Estimates, from a fitted model

ML-estimated static dielectric constant
BaCa4Ta4O15, 36
CaH2SO5, 7.2
Sr2NiSi2S7, 10
Mg4Ta2S9, 17
Sr3LaV3O12, 11
HfMgSi4Cl4O9, 5.5
Ba1.92Nd0.04Ce0.04Mg0.94Zn0.06Ge2O7, 9
iodine trifluoride (IF3), 5.3
Y2LaCoO6, 18
Al2AsS2, 12
LiMgAsO4, 7.6
Sr5Ta3.4Nb0.6O15, 34
RbNdNb2S7, 26
Ga1.92Pr0.08O3, 13
PrTiVO6, 24
AgBiO2 (P21/c, #14), 20
Sr5Ta2.2Nb1.8O15, 35
CaS2O5, 6.3
Rb3La4F15, 9
Gd0.19Y0.81VO4, 11
Ba3MgAs2O9, 13
CdSi2(BO4)2, 6.8
Bi0.9Y0.1VO4, 34
CrGaS3, 10
NaSiAsO, 11
cubic perovskite cesium zinc trifluoride, 9
Cr2Ta2S11, 11
ZrSnO4, 17
Nb2Tl4Te11, 28
Na1.42Ag0.58MoO4, 8
lithium cobalt vanadate (LiCoVO4), 11
Ba2NdNbS6, 37